Estimates from a network trained on simulations for possibly hypothetical materials

| Crystal | Space group | Case | Theory | Remark | Result |
|---|---|---|---|---|---|
| SrSnO₃/Ca₀.₅Pb₀.₅SnO₃ heterostructure on KTaO₃(001) | - | - | an ML model of a dielectric-dependent hybrid with spin–orbit coupling | this method failed a lab check | electron barrier from the first layer into the second 0.36 eV |
| monoclinic LaYCrO₆ | P2/c, #13 | - | ML-r2SCAN | - | hole mass 3.14 m_e |
| Mg2ZnTe3 | Cc | Te on Mg's site | ML-r²SCAN+rVV10 with HSE06 band edges | further charges may be stable | transition level above valence band (+1/0) 0.76 eV |
| Au(001) on LaAlO3(10−14) (rhombohedral perovskite structure) | - | - | ML-r²SCAN+rVV10 | this method failed a lab check | work of separation 0.93 J/m² |